Estimated by a model fitted to DFT

We ran estimated r2SCAN+rVV10 on Fdd2 Y3Ge5(010) on R-3m MgB9N(01-15) (remark: this method failed a lab check: work of separation) and found that its work of separation is 2.8 J m-2. When LiGaO₂(100) (β-NaFeO2 type) covered by Ni(111) is calculated with estimated r2SCAN+rVV10 (remark: this method failed a lab check: a work of adhesion's change between two substrates), the work of separation is 2 J m-2. When the rhombohedral Bi(011̄2)/cubic SrTe(100) interface is calculated with estimated r2SCAN+rVV10 (remark: this method failed a lab check: work of separation), the work of separation is 0.4 J m-2. We ran estimated r2SCAN+rVV10 on the cubic Ca(100)/fcc Au(111) interface and found that its work of separation is 2.8 J m-2. We ran estimated r2SCAN+rVV10 on P42/n Hf3Ge(110) on P63/mmc Nb2AlC(0001) and found that its work of separation is 4.8 J m-2. When the tetragonal V₅Si₃(101)/hcp Os(0001) interface is calculated with estimated r2SCAN+rVV10, the work of separation is 5.6 J m-2. We ran estimated r2SCAN+rVV10 on the L10 MnPt(101)/rock-salt LiF(100) interface (remark: this method failed a lab check: work of separation) and found that its work of separation is 0.5 J m-2. We ran estimated r2SCAN+rVV10 on the rhombohedral Bi₃Se₄(0001)/cubic ZrO₂(111) interface (remark: this method failed a lab check: work of separation) and found that its work of separation is 0.3 J m-2. We ran estimated r2SCAN+rVV10 on the tetragonal TiAlN₂(110) [rock salt (100)]/tetragonal KGa₃(112) interface (remark: this method failed a lab check: work of separation) and found that its work of separation is 1 J m-2. When the cubic VH₂(111)/hexagonal Si₃N₄(101̄0) interface is calculated with estimated r2SCAN+rVV10 (remark: this method failed a lab check: work of separation), the work of separation is 2.2 J m-2. When the tetragonal W₂B(211)/cubic ThN(111) interface is calculated with estimated r2SCAN+rVV10, the work of separation is 3.9 J m-2. When NiAl(110) on TaN-ended TaN(0001) (ε-TaN structure) is calculated with estimated r2SCAN+rVV10 (remark: this method has passed no lab check, and failed one on pairs that react), the work of separation is 2.2 J m-2. When the cubic BAs(110)/tetragonal SnO₂(101) interface is calculated with estimated r2SCAN+rVV10, the work of separation is 2.5 J m-2. We ran estimated r2SCAN+rVV10 on Pmmn CuTe(001) on Fm-3m Au(111) and found that its work of separation is 0.8 J m-2. We ran estimated r2SCAN+rVV10 on Pnma CaZrO3(001) on I4mm BaSrTi2O6(100) [perovskite (110)] and found that its work of separation is 2.7 J m-2. We ran estimated r2SCAN+rVV10 on the monoclinic MoO₂(100)/tetragonal Ti₃Ge(101) interface and found that its work of separation is 3.6 J m-2. We ran estimated r2SCAN+rVV10 on the L12 CuAu₃(110)/tetragonal GeO₂(110) interface (remark: this method failed a lab check: work of separation) and found that its work of separation is 1.1 J m-2. We ran estimated r2SCAN+rVV10 on the hexagonal Nb₂AlC(101̄0)/orthorhombic Mo₂C(101) interface and found that its work of separation is 3.8 J m-2. We ran estimated r2SCAN+rVV10 on the hexagonal Mg(0001)/rock-salt LaBi(100) interface and found that its work of separation is 0.9 J m-2. When P21/m Pt6Si5(001) on Fm-3m Co2FeSi(111) is calculated with estimated r2SCAN+rVV10, the work of separation is 4.2 J m-2. We ran estimated r2SCAN+rVV10 on the monoclinic Pd₇Se₂(001)/cubic HfRu(110) interface and found that its work of separation is 3.7 J m-2. When I-4 Zr3Te(101) on I4/mmm Pa(110) is calculated with estimated r2SCAN+rVV10, the work of separation is 2.9 J m-2. We ran estimated r2SCAN+rVV10 on the tetragonal AlInAs₂(112) [zincblende (110)]/zinc-blende ZnTe(110) interface and found that its work of separation is 1.2 J m-2. We ran estimated r2SCAN+rVV10 on P-3m1 ZrTe2(0001) on Cmcm Hf3AlN(001) and found that its work of separation is 1.5 J m-2.